Neural-network predictions for materials that may not exist

ML-r2SCAN predicts that Zn<sub>3</sub>PtIn (P2<sub>1</sub>/m, monoclinic) has a formation energy of -0.3 eV/atom.
ML-r2SCAN predicts that Fe<sub>8</sub>Al<sub>2</sub>Hf<sub>3</sub>Ti<sub>5</sub>C<sub>2</sub> (P6<sub>3</sub>/mmc, hexagonal) has a formation energy of -0.3 eV/atom.
ML-r2SCAN gives FeSc<sub>7</sub>Se<sub>5</sub> (Cmcm, orthorhombic) a formation energy of -1.4 eV/atom.
ML-r2SCAN gives RbAsP<sub>2</sub>O<sub>7</sub> (C2, monoclinic) a formation energy of -2.1 eV/atom.
ML-r2SCAN+rVV10 gives C<sub>5</sub>H<sub>7</sub>Nb<sub>5</sub>O<sub>6</sub> (P-1, triclinic) a formation energy of -1.2 eV/atom.
ML-r2SCAN gives Cu<sub>3</sub>Ge<sub>2</sub>Pt<sub>2</sub>Se<sub>3</sub>O<sub>4</sub> (P-3m1, trigonal) a formation energy of -0.7 eV/atom.
ML-r2SCAN gives La8In8PdPt3Rh12 (Cm) a formation energy of -0.8 eV/atom.
ML-r2SCAN+rVV10 predicts that Sr(IO3)2 (P21) has a formation energy of -1.2 eV/atom.